| crystal | symmetry | functional | result |
|---|---|---|---|
| Zn<sub>5</sub>In<sub>10</sub>Ge<sub>2</sub>Pb<sub>3</sub>O<sub>30</sub> | P1, #1 | ML-DD-r2SCANH with spin-orbit coupling | excess of the least direct gap over the band gap by DD-r2SCANH 0.010 eV |
| potassium bismuth sulfide (10-14)/RbLuS<sub>2</sub>(10-14) | - | ML-r2SCAN+rVV10 | shortest distance across 2.75 Å |
| La<sub>2</sub>IrN<sub>3</sub>Al<sub>4</sub> | P-3m1, #164 | ML-DFT (r2SCAN) | transverse sound speed 3.40 km/s |
| vanadium dihydride (110)/KPrO<sub>2</sub>(10-14) | - | ML-r2SCAN+rVV10 | interface dipole 2.52 eV |
| ZnBa<sub>2</sub>Se<sub>3</sub> | Pnma, #62 | ML-hybrid DFT (HSE06) | birefringence 0.049 |
| Pd<sub>3</sub>Mo<sub>4</sub> | I4/mmm, #139 | ML-DFT (r2SCAN) | absorption of a small sphere in water (700 to 1350 nm) 2.91 μm²/μm³ |
| Mo<sub>2</sub>Cu<sub>3</sub>AgTe<sub>8</sub> | C2, #5 | ML-hybrid DFT (HSE06) | predicted band gap with spin-orbit coupling 0.57 eV |
| Au3Al | Immm | ML-DFT (r2SCAN) | reflectance (650 nm) 71.4 % |